Surrogate-model predictions

P4/mbm Mo3B2(110) on R-3m RbTbSe2(10-14)
functional: ML-predicted r²SCAN+rVV10
remark: this method failed a lab check: work of separation
work of separation (WoS): 1.53 J m⁻²

I4/m Hf5Te4(100) on Fm-3m Cu(111)
functional: ML-predicted r²SCAN+rVV10
work of separation (WoS): 1.1 J m⁻²

Mo<sub>3</sub>Te<sub>4</sub>(10-11) (R-3)/Lu<sub>2</sub>Ti<sub>2</sub>O<sub>7</sub>(100) (Fd-3m)
functional: ML-predicted r²SCAN+rVV10
remark: this method failed a lab check: work of separation
work of separation (WoS): 0.92 J m⁻²

Zr<sub>3</sub>Te(100) (I-4)/NbC(100) (Fm-3m)
functional: ML-predicted r²SCAN+rVV10
work of separation (WoS): 2.27 J m⁻²